Learned estimates of DFT results

Task: estimate the ML-r2SCAN result for orthorhombic La2ZrIn3N4 in Immm, no. 71.
Answer: enthalpy of formation -1.03 eV per atom

Q: What does ML-r2SCAN+U give for tetragonal BaAgSr2F8 in I-4, no. 82?
A: The enthalpy of formation is -3.40 eV per atom.

Q: What does ML-r2SCAN give for Sr2Mg3Rh4 in Cmce?
A: The enthalpy of formation is -0.32 eV per atom.

Task: estimate the ML-r2SCAN+rVV10 result for monoclinic AuIn3Sb2Se2 in Cm, no. 8.
Answer: enthalpy of formation -0.32 eV per atom